Output of a DFT surrogate for real and hypothetical materials

We ran ML-r2SCAN+rVV10 on Au(001) on Li2SiO3(100) (lithium metasilicate structure) (remark: this method failed a lab check) and found that its work of separation is 0.51 J/m². When Rh(001)/Zr-terminated aluminium diboride-type ZrB2(0001) is calculated with ML-r2SCAN+rVV10 (remark: this method failed a lab check), the work of separation is 6.07 J/m². When Rh(001)/Fe2P-type Pd2Si(11−21) is calculated with ML-r2SCAN+rVV10 (remark: this method failed a lab check), the work of separation is 4.20 J/m². We ran ML-r2SCAN+rVV10 on NiAl(110)/ZrO2-terminated cubic perovskite-type BaZrO3(001) (remark: this method failed a lab check) and found that its work of separation is 1.24 J/m². When Ag(001) on MgB-ended MgB2(10−14) (aluminium diboride structure) is calculated with ML-r2SCAN+rVV10 (remark: this method failed a lab check), the work of separation is 1.88 J/m². When La(111)/rutile-type RuO2(101) is calculated with ML-r2SCAN+rVV10 (remark: this method failed a lab check), the work of separation is 4.67 J/m². When Tl(0001) on BP(110) (zinc blende structure) is calculated with ML-r2SCAN+rVV10 (remark: this method failed a lab check), the work of separation is 0.97 J/m². We ran ML-r2SCAN+rVV10 on NiAl(110)/tugarinovite-type WO2(111) (remark: this method failed a lab check) and found that its work of separation is 1.67 J/m². We ran ML-r2SCAN+rVV10 on Ir(001)/zircon-type HfSiO4(100) (remark: this method failed a lab check) and found that its work of separation is 1.31 J/m². When AgMg(110)/olivine-type BeAl2O4(100) is calculated with ML-r2SCAN+rVV10 (remark: this method failed a lab check), the work of separation is 1.68 J/m². When Tl(0001) on MoO2(−101) (tugarinovite structure) is calculated with ML-r2SCAN+rVV10 (remark: this method failed a lab check), the work of separation is 0.63 J/m². We ran ML-r2SCAN+rVV10 on Cu3Au(111) on La-ended La2SiO5(010) (X1 oxyorthosilicate structure) (remark: this method failed a lab check) and found that its work of separation is 0.86 J/m². We ran ML-r2SCAN+rVV10 on Os(0001)/Si-terminated W5Si3-type Mo5Si3(110) (remark: this method failed a lab check) and found that its work of separation is 4.41 J/m². We ran ML-r2SCAN+rVV10 on Rh(111) on Ta2B(101) (CuAl2 structure) (remark: this method failed a lab check) and found that its work of separation is 5.51 J/m². When Ba(110)/ThH2-type Pt2Si(101) is calculated with ML-r2SCAN+rVV10 (remark: this method failed a lab check), the work of separation is 2.38 J/m². When Pt(001)/molybdenum disilicide-type WSi2(101) is calculated with ML-r2SCAN+rVV10 (remark: this method failed a lab check), the work of separation is 4.80 J/m². When W(110)/TiSi2(001) (C49 type) is calculated with ML-r2SCAN+rVV10 (remark: this method failed a lab check), the work of separation is 4.65 J/m². When Cu3Au(111)/wolframite-type ZnWO4(010) is calculated with ML-r2SCAN+rVV10 (remark: this method failed a lab check), the work of separation is 0.76 J/m². We ran ML-r2SCAN+rVV10 on Ru(0001)/Mo-terminated CuAl2-type Mo2B(001) (remark: this method failed a lab check) and found that its work of separation is 5.77 J/m². We ran ML-r2SCAN+rVV10 on CuZn(110)/CuAl2-type Ni2B(112) (remark: this method failed a lab check) and found that its work of separation is 3.47 J/m². We ran ML-r2SCAN+rVV10 on Cd(0001) on SrMoO4(001) (scheelite structure) (remark: this method failed a lab check) and found that its work of separation is 0.39 J/m². We ran ML-r2SCAN+rVV10 on La(001)/orthorhombic perovskite-type NaTaO3(120) (remark: this method failed a lab check) and found that its work of separation is 1.70 J/m². We ran ML-r2SCAN+rVV10 on CuPd(110)/M′-fergusonite-type YTaO4(−111) (remark: this method failed a lab check) and found that its work of separation is 1.02 J/m². When Zn(0001)/Fe2P-type Pd2Si(11−21) is calculated with ML-r2SCAN+rVV10 (remark: this method failed a lab check), the work of separation is 1.98 J/m². We ran ML-r2SCAN+rVV10 on K(110)/FeB-type ZrSi(111) (remark: this method failed a lab check) and found that its work of separation is 0.87 J/m². When Ag(001) on ZrSi(210) (FeB structure) is calculated with ML-r2SCAN+rVV10 (remark: this method failed a lab check), the work of separation is 2.10 J/m². When Ni(111)/Ga2O3(0001) (corundum type) is calculated with ML-r2SCAN+rVV10 (remark: this method failed a lab check), the work of separation is 1.48 J/m². When Tl(0001)/rock salt-type ZrN(110) is calculated with ML-r2SCAN+rVV10 (remark: this method failed a lab check), the work of separation is 1.67 J/m². We ran ML-r2SCAN+rVV10 on Mg(0001) on TaN(10−11) (ε-TaN structure) (remark: this method failed a lab check) and found that its work of separation is 2.12 J/m². We ran ML-r2SCAN+rVV10 on Nb(110)/K-terminated cubic perovskite-type KMgF3(001) (remark: this method failed a lab check) and found that its work of separation is 0.32 J/m². When CuZn(110)/lithiophosphate-type Li3PO4(110) is calculated with ML-r2SCAN+rVV10 (remark: this method failed a lab check), the work of separation is 0.43 J/m².